# Values estimated by a neural network

Ge3Si5B20 (P212121)
functional: ML-r²SCAN
hole mass: 0.8 m_e

HfO2 with a largely disordered NiSr metal gate, with 2 interfacial O atoms per nm²
functional: ML-r²SCAN
remark: a learned potential made the glass; this method failed a lab check
effective work function: 3.4 eV

In(101) in contact with NiSi(210) (MnP type)
functional: ML-r2SCAN+rVV10
remark: this method failed a lab check
work of separation: 1.8 J/m²

junction between Al0.1875In0.8125P and GaP0.4375As0.5625 (substrate: In0.5625Al0.4375P(110))
functional: ML-HSE06 with spin–orbit coupling
remark: this method failed a lab check
hole barrier from the first layer into the second: -0.3 eV